* a-Al-Ca-Si-O (cation ratio Al:Ca:Si = 81:15:4): ML-r2SCAN+rVV10 (remark: a learned potential made the glass) formation energy -3.2 eV/atom
* amorphous Ta60Co26Ti7P7: ML-r2SCAN meta-GGA (remark: a learned potential made the glass) formation energy -0.1 eV/atom
* a-Si-In-As (24 at.% In and 18 at.% As, balance Si): ML-r2SCAN+rVV10 (remark: a learned potential made the glass) formation energy 0.0 eV/atom
* amorphous Co64Fe16Ti9Nb11: ML-r2SCAN meta-GGA (remark: a learned potential made the glass) formation energy 0.0 eV/atom
* amorphous Hf48N31Nb21 oxynitride with 37% N: ML-r2SCAN+rVV10 (remark: a learned potential made the glass) formation energy -2.4 eV/atom
* amorphous Fe55S45 oxynitride with 45% N: ML-r2SCAN+rVV10 (remark: a learned potential made the glass) formation energy -1.1 eV/atom
* a-Sn-Al-Ga-O (cation ratio Sn:Al:Ga = 85:9:6): ML-r2SCAN+rVV10 (remark: a learned potential made the glass) formation energy -1.9 eV/atom
* amorphous Fe38B37Sc25: ML-r2SCAN meta-GGA (remark: a learned potential made the glass) formation energy -0.2 eV/atom